These calculated values have been blurred a little, so none is exact.

Result for the loellingite FeAs$_2$(010)/β-TeO$_3$(01$\bar{1}$2) interface, approximate r2SCAN+rVV10 with HSE06 band edges level, valence offset (film less substrate): 2.00 eV.
The valence offset (film less substrate) obtained with approximate r2SCAN+rVV10 with HSE06 band edges for the cubic MgAl$_2$O$_4$(110)/cubic Ge(110) interface is -4.58 eV.
Modelling the pyrochlore Lu$_2$Sn$_2$O$_7$(110)/cubic PbS(110) interface with approximate r2SCAN+rVV10 with HSE06 band edges, one finds that the valence offset (film less substrate) is about -2.7 eV.
For the trigonal BaMg$_2$Bi$_2$(10$\bar{1}$1)/tetragonal Zr$_3$GeO$_8$(103) interface, the approximate r2SCAN+rVV10 with HSE06 band edges valence offset (film less substrate) is about 3.92 eV.
Property: valence offset (film less substrate); system: the SiO$_2$(110) [I$\bar{4}$2d]/tetragonal Bi$_2$O$_2$Te(101) interface; approximate r2SCAN+rVV10 with HSE06 band edges value: -3.88 eV.
When P-4m2 InGaSb2(100) [zincblende (110)] on Pnma GeS(001) is treated with approximate r2SCAN+rVV10 with HSE06 band edges, the valence offset (film less substrate) is 0.73 eV.
For Immm Sr2PdO3(001) on P-6m2 InSe(0001), the valence offset (film less substrate) expected from approximate r2SCAN+rVV10 with HSE06 band edges is 0.06 eV.
With exchange and correlation described by approximate r2SCAN+rVV10 with HSE06 band edges, the valence offset (film less substrate) for the tetragonal InGaP$_2$(100) [zincblende (110)]/brownmillerite Ba$_2$In$_2$O$_5$(100) interface is 0.90 eV.
Based on approximate r2SCAN+rVV10 with HSE06 band edges, the valence offset (film less substrate) for the cubic GaP(100)/SiO$_2$(001) [P4$_1$2$_1$2] interface is estimated at about 3.7 eV.
Approximate r2SCAN+rVV10 with HSE06 band edges predicts the valence offset (film less substrate) for the orthorhombic CaNb$_2$O$_4$(010)/α-SnWO$_4$(010) interface to be 2.0 eV.
Property: valence offset (film less substrate); system: the cubic RuGe(100)/cubic RuSi(100) interface; approximate r2SCAN+rVV10 with HSE06 band edges value: about -0.5 eV.
Within the approximate r2SCAN+rVV10 with HSE06 band edges approximation, the valence offset (film less substrate) for the rhombohedral RbSmSe$_2$(0001)/trigonal ZrS$_2$(0001) interface (remark: 4f levels left out) takes the value 1.4 eV.
Within approximate r2SCAN+rVV10 with HSE06 band edges, the valence offset (film less substrate) for the hexagonal CdSe(10$\bar{1}$0)/marcasite-type OsSb$_2$(101) interface comes to about -0.37 eV.
The approximate r2SCAN+rVV10 with HSE06 band edges number for the valence offset (film less substrate) of the tetragonal NbO$_2$(100)/hexagonal MoTe$_2$(0001) interface is -0.65 eV.
Approximate r2SCAN+rVV10 with HSE06 band edges predicts the valence offset (film less substrate) for Pmc21 ScAlN2(010) [wurtzite (10-10)] on Fm-3m NaH(100) to be about 1.13 eV.
This section concerns the orthorhombic RuP$_2$(101)/cubic InAs(100) interface, whose valence offset (film less substrate) in approximate r2SCAN+rVV10 with HSE06 band edges is -0.3 eV.
The approximate r2SCAN+rVV10 with HSE06 band edges functional places the valence offset (film less substrate) for the tetragonal MgF$_2$(100)/rhombohedral LiNbO$_3$(11$\bar{2}$0) interface at -2.18 eV.
Note on the B1 KI(110)/cubic In$_2$O$_3$(110) interface: valence offset (film less substrate) with approximate r2SCAN+rVV10 with HSE06 band edges is 1.05 eV.
